Cu₂ScAlO₄ (space group C2/m) | ML-r²SCAN | F_vib(200 K) 57.1 meV/atom